Approximate values: calculated results with some random noise added.

We report the approximate r²SCAN ΔE_seg (bulk Ge → interface) for O as an interstitial at the interface of Si0.5Ge0.5 on Ge(001) (0.78×10¹⁴ per cm²) (remark: the alloy is an ordered stand-in) as about -1.90 eV.
With exchange and correlation described by approximate HSE, the ΔE (substituting for Si in Si atomic layer 3, relative to the main interface site) for C_Ge or C_Si at the Si0.5Ge0.5/Si(001) interface (1.69×10¹⁴ atoms/cm²) (remark: the alloy is an ordered stand-in) is about 0.03 eV.
Entry for PbI2 on PtSSe: approximate r2SCAN+rVV10 with HSE06 band edges conduction band offset ΔEc (positive if lower in the bottom layer) = about -0.67 eV.
For the Si0.5Ge0.5/Ge(001) heterojunction with an interfacial Ge or Si atom replaced by B (0.78×10¹⁴ atoms/cm²) (remark: the alloy is an ordered stand-in), approximate r²SCAN gives the E_seg (relative to bulk Si0.5Ge0.5) as -0.15 eV.
Approximate HSE puts the (−/2−) charge transition level below the CBM for substitutional Mg on the Ga site paired with substitutional Mg on the Ga site (MgGa–MgGa) in beta-gallium sesquioxide (C2/m) at about 3.54 eV.
Turning to substitutional Ge on the Al site paired with an Al vacancy (GeAl–VAl) in AlN (aluminium nitride) (remark: v_Al can rearrange into a lower defect), the approximate HSE Eb (> 0 is attractive) for (Ge_Al-V_Al) (q = +1) formed from Ge_Al (q = +1) + V_Al (q = 0) amounts to about 0.41 eV.
Note that the approximate r2SCAN+rVV10 work of separation for NaF(001) covered by Ti(0001) (remark: this method failed a lab check: a work of adhesion's change between two substrates) is about 0.9 J/m2.
Entry for the junction between KTa0.5Sb0.5O3 and Sr0.5Pb0.5Sn0.5Ge0.5O3 on a (001) SrTiO3 substrate: approximate dielectric-dependent hybrid+SOC valence band offset ΔEv (positive if lower in the second layer) = about -1.14 eV.
For substitutional S on the O site paired with substitutional Zr on the Si site (SO–ZrSi) in alpha-quartz silicon(IV) oxide, approximate HSE gives the Eb (> 0 is attractive) for neutral pair from neutral constituents as 0.13 eV.
The short answer is that the approximate HSE06+SOC conduction band offset ΔEc (positive if lower in the first layer) for the junction between Zn0.3125Cd0.6875S0.4375Te0.5625 and ZnTe on a (001) ZnTe substrate is 0.9 eV.
System: Ga substituting for Si in atomic layer 2 of the interface between amorphous Co0.50Si0.50 and Si (site 4, coordinated by 2 Co and 3 Si, sample 1); functional: approximate r2SCAN (VASP, relaxed); bulk-to-site segregation energy: -0.89 eV.
For a system consisting of substitutional P on the Si site paired with substitutional P on the Si site (PSi–PSi) in β-trisilicon tetranitride (remark: some electrons of P_Si–P_Si(-4) may be the host's own; P_Si–P_Si(-4) may not be converged; P_Si–P_Si(-6) may not be converged; some electrons of P_Si–P_Si(-6) may be the host's own), the approximate PBE0 (4−/6−) charge transition level above the VBM is about 6.46 eV.
For the metastable (−/2−) charge transition level below the CBM of substitutional Al on the Si site paired with an O interstitial (Al_Si–O_i) in β-trisilicon tetranitride, approximate HSE yields about 2.5 eV.
Approximate r²SCAN migration barrier in all three dimensions for Ar migration by the interstitial mechanism in LaAlO3 (R-3c, rhombohedral, charge 0): about 1.10 eV.
Q: What is the approximate HSE Eb (> 0 is attractive) for neutral pair from neutral constituents for substitutional Cl on the O site paired with substitutional Si on the Zr site (ClO–SiZr) in monoclinic zirconium(IV) oxide? A: 1.26 eV.
Our approximate r²SCAN estimate of the lowest calculated energy vs. the NN pair (charge 0, separation 3.79 Å) for substitutional Cl on the O site paired with substitutional N on the O site (ClO–NO) in alpha-aluminum(III) oxide is about 0.09 eV.
